Y2Sc3AlO9 (C2/c), Sc and Y on each other's sites, charge: 0
functional: ML-r2SCAN
ΔE for site exchange of a nearby atom pair: 0.35 eV

monoclinic Ni8Pt2Sn (C2/m), paired Sn-on-Ni and Ni-on-Sn antisites, charge: 0
functional: ML-r2SCAN
ΔE for site exchange of a nearby atom pair: 0.96 eV

orthorhombic TbSiO3 (Pnma), paired Si-on-Tb and Tb-on-Si antisites, charge: 0
functional: ML-r2SCAN+U
ΔE for site exchange of a nearby atom pair: 5.26 eV

MgIr6Ga5 (P4), Ga and Mg on each other's sites, charge: 0
functional: ML-r2SCAN
ΔE for site exchange of a nearby atom pair: 0.23 eV

trigonal AgIrTeO6 (P-31c), paired Te-on-Ir and Ir-on-Te antisites, charge: 0
functional: ML-r2SCAN
ΔE for site exchange of a nearby atom pair: 0.97 eV

Al2BiSb (Pmc21), Al and Bi on each other's sites, charge: 0
functional: ML-r2SCAN
ΔE for site exchange of a nearby atom pair: 1.63 eV

cubic ordered AlSb0.125As0.875 (F-43m), paired As-on-Sb and Sb-on-As antisites, charge: 0
functional: ML-r2SCAN+rVV10
ΔE for site exchange of a nearby atom pair: -0.32 eV

trigonal SrMg2P2 (P-3m1), paired Sr-on-Mg and Mg-on-Sr antisites, charge: 0
functional: ML-r2SCAN+rVV10
ΔE for site exchange of a nearby atom pair: 2.79 eV